Estimated by a model fitted to DFT

{"compound": "monoclinic ZrO2", "system": "Sn substituting for Zr next to a W atom occupying a Zr site", "method": "ML-predicted HSE06", "binding energy of the +1 complex [eV]": 0.16}
{"compound": "monoclinic HfO2", "system": "P substituting for O next to a V_O vacancy", "method": "ML-HSE06", "binding energy associated with P_O(-1) + v_O(-2) → P_O–v_O(-3) [eV]": 0.19}
{"compound": "HfZrO4", "space_group": "Pc", "system": "1NN complex of Ba occupying one Hf site with substitutional Al on the Hf site, an ordered alloy", "method": "ML-estimated HSE06", "binding energy when E_F lies at the conduction band's bottom [eV]": 0.38}
{"compound": "β-Ga2O3", "system": "B replacing a Ga atom next to a Cu interstitial", "method": "ML-HSE06", "pair binding energy (B_Ga(0) + Cu_i(-1) → B_Ga–Cu_i(-1)) [eV]": 0.88}
{"compound": "rutile TiO2", "space_group": "P42/mnm", "system": "C_O-Lu_Ti complex", "method": "ML-predicted HSE06", "binding energy (positive if they attract) (C_O(-2) + Lu_Ti(-1) → C_O–Lu_Ti(-3)) [eV]": -0.55}
{"compound": "2H-WS2", "space_group": "P63/mmc", "system": "Si on S's site next to Ti on W's site", "method": "ML-estimated HSE06", "binding energy (Fermi level at the conduction band's bottom) [eV]": -1.2}
{"compound": "β-SiC", "system": "Al on Si's site next to interstitial Mn", "method": "surrogate HSE06", "binding energy, neutral complex from neutral partners [eV]": 2.35}
{"compound": "wurtzite AlN", "system": "interstitial H atom immediately neighbouring Fe occupying one Al site", "method": "ML-estimated HSE06", "binding energy of the neutral pair [eV]": 2.35}